Estimates for ideal, clean interfaces

| Compound | Method | Remark | Work of separation [J/m²] |
|---|---|---|---|
| I4/mcm Nb5Si3(110) on Im-3m Li(100) | ML-r2SCAN+rVV10 | - | 2.34 |
| ZrN(100) grown on BaTiF6(11-20) | ML-r2SCAN+rVV10 | this method failed a lab check: work of separation | 1.29 |
| Fe3O4(100) grown on HoTe(100) | ML-r2SCAN+rVV10 | - | 2.08 |
| cubic TaN(100) grown on NbSe2(0001) | ML-r2SCAN+rVV10 | - | 1.85 |
| Ba2Nb5O9(001) grown on LaRh(001) | ML-r2SCAN+rVV10 | - | 1.97 |
| Fm-3m Ag(111) on Fm-3m Pb(100) | ML-r2SCAN+rVV10 | - | 1.41 |
| BaPdS2(110) grown on Au2O3(100) | ML-r2SCAN+rVV10 | - | 1.63 |
| TaN(10-11) (P-62m) grown on Ag(111) | ML-r2SCAN+rVV10 | - | 1.89 |
| TbMg(100) grown on Cu3VS4(100) | ML-r2SCAN+rVV10 | this method failed a lab check: work of separation | 2.64 |
| P63/mmc V2GaC(0001) on Fm-3m HfB12(110) | ML-r2SCAN+rVV10 | - | 5.17 |
| Ag2F(01-11) grown on WC(10-10) | ML-r2SCAN+rVV10 | - | 1.63 |
| TmTl(111) grown on LaH2(111) | ML-r2SCAN+rVV10 | - | 1.5 |
| Pm-3m Ti3AlC(100) on Pm-3m SrTl(100) | ML-r2SCAN+rVV10 | - | 2.23 |
| Pnma YCuS2(001) on P63mc ZnS(0001)A | ML-r2SCAN+rVV10 | - | 0.95 |
| Pm-3n Cr3Si(111) on P63mc InN(0001)A | ML-r2SCAN+rVV10 | this method failed a lab check: work of separation | 3.64 |
| Ta3B2(100) grown on Ti(10-11) | ML-r2SCAN+rVV10 | - | 4.69 |
| aluminium diboride-type MgB2(10−11) covered by Sr(001) | ML-r2SCAN+rVV10 | this method has passed no lab check, and failed one on pairs that react | 1.55 |
| scheelite-type SrMoO4(001) covered by Sr(111) | ML-r2SCAN+rVV10 | this method failed a lab check: a work of adhesion's change between two substrates | 0.9 |
| Ru(10-10) grown on RbN3(101) | ML-r2SCAN+rVV10 | this method failed a lab check: work of separation | 0.78 |
| hexagonal NbN(10-11) grown on Ba2ZrO4(001) | ML-r2SCAN+rVV10 | this method failed a lab check: work of separation | 1.1 |
| Nb2B3(010) grown on Zr9S2(001) | ML-r2SCAN+rVV10 | - | 4.07 |
| In(001) grown on KBr(100) | ML-r2SCAN+rVV10 | this method failed a lab check: work of separation | 0.25 |
| YPd3(100) grown on Co2MnSi(111) | ML-r2SCAN+rVV10 | - | 3.73 |
| Cr(110) grown on Ba3TiS5(001) | ML-r2SCAN+rVV10 | this method failed a lab check: work of separation | 1.18 |
| NdNbO4(010) grown on NaInSe2(01-12) | ML-r2SCAN+rVV10 | - | 0.49 |
| Fd-3m Si(100) on I-42d CuBSe2(101) | ML-r2SCAN+rVV10 | - | 1.56 |
| Cmcm HfGe2(021) on P63/mmc Ti(0001) | ML-r2SCAN+rVV10 | - | 3.75 |
| LaPt2(110) grown on Pt3Si(10-1) | ML-r2SCAN+rVV10 | - | 3.85 |
| Pt2Si(101) grown on ThCu2P2(10-11) | ML-r2SCAN+rVV10 | this method failed a lab check: work of separation | 2.05 |
| Fm-3m ThN(100) on Pnma NiGe(001) | ML-r2SCAN+rVV10 | - | 2.17 |
| Mg(10-10) grown on PdCoO2(0001) | ML-r2SCAN+rVV10 | - | 4.57 |
| P21/c ZnAs2(100) on R-3m NaErS2(10-14) | ML-r2SCAN+rVV10 | - | 0.6 |